Output of a DFT surrogate for possibly hypothetical materials

[ML-r2SCAN] triclinic Al6 Cr1 Lu17 O36 [P1]: electronic permittivity = 3.87
[ML-r2SCAN] monoclinic Ga1 S1 Se1 [P21/c]: electronic permittivity by r2SCAN = 6.27
[ML-HSE06] triclinic Na3 Pa1 Rb2 S5 [P-1]: electronic permittivity = 3.81
[ML-r2SCAN] rhombohedral La1 O12 Sb5 [R-3m]: electronic permittivity = 4.06
[ML-HSE06] triclinic C12H13N5O2 [P-1]: electronic permittivity = 2.94
[ML-HSE06] SrAgLiSiS4 [C2]: electronic permittivity = 4.88
[ML-HSE06] triclinic C4H3Br4O4Ag [P-1]: electronic permittivity = 3.00
[ML-r2SCAN] orthorhombic Au2 Ba1 Se4 Si1 [C2221]: electronic permittivity by r2SCAN = 7.02
[ML-r2SCAN] monoclinic Ba1 O8 Sn1 V2 [C2/m]: electronic permittivity = 3.38
[ML-r2SCAN+U and HSE06] triclinic Bi1 Br6 Co1 [P-1]: electronic permittivity = 5.14
[ML-HSE06, on the structure from r2SCAN] YAg2InO4 [P-3m1]: electronic permittivity in HSE06 = 4.41
[ML-HSE06] triclinic C11H10O4 [P-1]: electronic permittivity = 2.92
[ML-r2SCAN] tetragonal Ba5 O8 Sc2 [I4/mmm]: electronic permittivity = 3.98
[ML-r2SCAN] CdZn2Se3 [Ccce]: electronic permittivity by r2SCAN = 6.35
[ML-r2SCAN] rhombohedral As1 Hg1 P1 [R3m]: electronic permittivity by r2SCAN = 13.1
[ML-HSE06, on the structure from r2SCAN+U] triclinic Cu1 Ni1 O12 V4 [P-1]: electronic permittivity = 4.39